ML-r²SCAN+rVV10 predicts that GaO (R3m) has a stiffness matrix element C11 of 198 GPa.
ML-DFT-r2SCAN predicts that orthorhombic Ca2PdP2O7 (Imma) has a stiffness matrix element C11 of 140 GPa.
ML-DFT-r2SCAN gives orthorhombic Li3MoO3Cl (Pmn21) a stiffness matrix element C11 of 126 GPa.
ML-r²SCAN+rVV10 gives RbSmTe2 (R-3m) a stiffness matrix element C11 of 57 GPa.
ML-DFT-r2SCAN predicts that orthorhombic Ca2Ti2Zn5SnW14 (Cmmm) has a stiffness matrix element C11 of 284 GPa.
ML-r²SCAN+rVV10 gives orthorhombic C4H4N6S4Pb (P212121) a stiffness matrix element C11 of 39 GPa.
ML-r²SCAN+U gives monoclinic Na4Ni(Nb2O7)F2 (C2/m) a stiffness matrix element C11 of 165 GPa.
ML-DFT-r2SCAN gives Cu4Y3Al (I4/mmm) a stiffness matrix element C11 of 131 GPa.
ML-r²SCAN+rVV10 gives Y3SnC (Pm-3m) a stiffness matrix element C11 of 198 GPa.
ML-DFT-r2SCAN predicts that trigonal Bi3B6As2Au9O30 (P-3) has a stiffness matrix element C11 of 170 GPa.
ML-DFT-r2SCAN predicts that CoPd5Cu (P4/mmm) has a stiffness matrix element C11 of 234 GPa.
ML-r²SCAN+rVV10 predicts that orthorhombic Sr2SiS4 (Ama2) has a stiffness matrix element C11 of 72 GPa.
ML-DFT-r2SCAN gives tetragonal Ni5AuPt4 (P4/mmm) a stiffness matrix element C11 of 359 GPa.
ML-DFT-r2SCAN predicts that tetragonal Y2RhIr (P4/mmm) has a stiffness matrix element C11 of 171 GPa.
ML-r²SCAN+U and HSE06 predicts that orthorhombic La3MoSe7 (P212121) has a stiffness matrix element C11 of 100 GPa.
ML-DFT-r2SCAN predicts that orthorhombic Zr3Ru2Pd (Cmmm) has a stiffness matrix element C11 of 259 GPa.
ML-DFT-r2SCAN predicts that hexagonal InPtZn (P-62m) has a stiffness matrix element C11 of 165 GPa.
ML-DFT-r2SCAN gives orthorhombic La2Co3 (Cmce) a stiffness matrix element C11 of 101 GPa.
ML-DFT-r2SCAN gives orthorhombic TiFe6Re5 (Immm) a stiffness matrix element C11 of 375 GPa.
ML-DFT-r2SCAN gives monoclinic In5Mo7 (C2/m) a stiffness matrix element C11 of 213 GPa.
ML-DFT-r2SCAN predicts that rhombohedral La3Pd7Zn2 (R-3m) has a stiffness matrix element C11 of 172 GPa.
ML-DFT-r2SCAN gives tetragonal CaRh2Ge2 (P4/nmm) a stiffness matrix element C11 of 170 GPa.
ML-DFT-r2SCAN predicts that garnet Li3Nd3W2O12 has a stiffness matrix element C11 of 228 GPa.
ML-DFT-r2SCAN predicts that Mg5Fe2 (C2/c) has a stiffness matrix element C11 of 94 GPa.